Approximate values from a learned model for known or invented materials (not simulated directly):

[ML-r²SCAN] magnesium zinc gold fluoride Mg2Zn8AuF (I-4): spectral width of the indefinite-permittivity range = 0.000 eV
[ML-r²SCAN] nickel zinc phosphide Ni6ZnP (R-3m): spectral width of the indefinite-permittivity range = 0.000 eV
[ML-r2SCAN+rVV10] lanthanum calcium phosphide LaCa2P (R-3m): spectral width of the indefinite-permittivity range = 0.000 eV
[ML-r²SCAN] CaMgGa2Sn4Pt7 (Cm): spectral width of the indefinite-permittivity range = 0.000 eV
[ML-r²SCAN] ScHf3Zn2 intermetallic (Pmc2_1): spectral width of the indefinite-permittivity range = 0.000 eV
[ML-r²SCAN] Sc3NiIr2Fe2Cu (Amm2): spectral width of the indefinite-permittivity range = 0.000 eV
[ML-r²SCAN] CdZn3Au2 intermetallic (R32): spectral width of the indefinite-permittivity range = 0.000 eV
[ML-r²SCAN] Sc2Ag2Sn3 (Cmcm): spectral width of the indefinite-permittivity range = 0.000 eV
[ML-r2SCAN+rVV10] Th4Sc8As9Au3 (Pmmm): spectral width of the indefinite-permittivity range = 0.000 eV
[ML-r²SCAN] strontium iridium germanide Sr2Ir5Ge4 (Fmmm): spectral width of the indefinite-permittivity range = 0.000 eV
[ML-r²SCAN] HfZrTa2Fe6 intermetallic (Cmcm): spectral width of the indefinite-permittivity range = 0.000 eV
[ML-r²SCAN] zirconium nickel carbide Zr2NiC (R-3m): spectral width of the indefinite-permittivity range = 0.000 eV